These calculated values have been blurred a little, so none is exact

Formula  Symmetry  System  Functional  Remark  Result
α-Al2O3  -  La on Al's site next to Y on Al's site  approximate HSE06  -  binding energy (positive if they attract) (La_Al(0) + Y_Al(0) → La_Al–Y_Al(0)) 0.78 eV
wurtzite GaN  -  Mg on Ga's site next to a vacancy of N  approximate HSE06  -  transition level for +2/0 relative to the VBM 1.14 eV
α-quartz SiO2  P3221  S_O substitutional defect in the first coordination shell of Ga at a site normally held by Si  approximate HSE06  Ga_Si–S_O(+3) has rearranged away from the named sites; Ga_Si–S_O(+3) may not be converged; S_O(+2) may not be converged; the host may rearrange around S_O(+2)  binding energy (Fermi level at the valence band's top) 4.48 eV
Si2N2O  Cmc21  substitutional O on the N site as a nearest neighbour of substitutional O on the N site  approximate HSE06  the host may rearrange around O_N–O_N(0)  association energy for O_N(-1) + O_N(+1) → O_N–O_N(0) 1.76 eV
Ga2O3  -  As(i) carrying total charge +5, β-phase  approximate r2SCAN  r2SCAN's barrier changed by +0.31 eV from the smaller supercell to the larger, so it may not be converged in the cell's size; In r2SCAN a form with the displaced host atom further from the guest, or the host further rearranged, lies up to 0.4 eV below the lowest compact form  long-range migration barrier (along [0 0 1]) 1.82 eV
HfZrO4  Pc  fluorine on the oxygen site paired with tungsten substituting for hafnium, an ordered alloy  approximate HSE06  some electrons of F_O–W_Hf(-2) may be the host's own; some electrons of F_O–W_Hf(-5) may be the host's own; F_O–W_Hf(-5) may not be converged  -2/-5 charge-state transition energy above the VBM 5.38 eV